Al2 Li1 N3 Sr1 (P6_3/mmc) / ML-r2SCAN / electronic permittivity by r2SCAN: 5.03
Cl6 Dy4 F18 K3 Li9 (C222) / ML-r2SCAN and r2SCAN+rVV10 / electronic permittivity: 2.35
Mg1 Se1 (F-43m) / ML-HSE06 / electronic permittivity: 4.20
Cl3 I1 Mn1 Se10 Zn11 (P1) / ML-r2SCAN and r2SCAN+rVV10 / electronic permittivity: 5.45
Cd2 La3 Mo2 Nb1 O15 (P-1) / ML-r2SCAN / electronic permittivity by r2SCAN: 4.30
O9 Sr2 V2 (C2/c) / ML-HSE06 / electronic permittivity: 2.89
B2 Ge2 O12 Ta1 Y2 (P-1) / ML-PBEsol / electronic permittivity: 4.20
In6 Mo1 O12 (R-3) / ML-r2SCAN / electronic permittivity: 5.24
Sr7W4O19 (C2/m) / ML-r2SCANh / electronic permittivity: 4.06
Mg2 O4 Ti1 (Pnma) / ML-r2SCAN+U / electronic permittivity: 3.29
K3F8 (P21/c) / ML-r2SCAN and HSE06 / electronic permittivity: 2.21
Cr3 Cs6 F24 Mn1 Ni1 (Pmma) / ML-HSE06 / electronic permittivity: 2.25
As1 F1 Li1 O4 Y1 (C2/m) / ML-r2SCAN / electronic permittivity by r2SCAN: 2.97
Ag2Sr2Ca2Ge2O4Se3 (R-3m) / ML-r2SCAN / electronic permittivity: 6.49
Ca3 Mg1 N8 Si4 (I-43m) / ML-r2SCAN / electronic permittivity by r2SCAN: 4.38
Na2HgSiO4 (Pc) / ML-r2SCAN and HSE06 / electronic permittivity: 2.96
KNaTe (Pnma) / ML-HSE06 / electronic permittivity: 4.04
Cu2 Mn1 S1 Se3 Sn1 (Cm) / ML-r2SCANh / electronic permittivity: 8.8
Ag1 Cr1 Cs1 Fr1 Te3 (P4_2/m) / ML-r2SCAN and r2SCAN+rVV10 / electronic permittivity: 6.62
Ga1 O3 V1 (R3c) / ML-r2SCAN+U and HSE06 / electronic permittivity: 4.78
Ba1 Bi1 Br1 O2 (Cmcm) / ML-HSE06 / electronic permittivity: 3.90
Ag1 C1 N1 O1 (P2_1/m) / ML-r2SCAN and r2SCAN+rVV10 / electronic permittivity: 3.43
Al8 As7 Bi1 Mg8 S8 (R3m) / ML-r2SCAN / electronic permittivity by r2SCAN: 6.09
Cr1 In1 Nb1 O7 (R-3) / ML-r2SCAN / electronic permittivity by r2SCAN: 4.25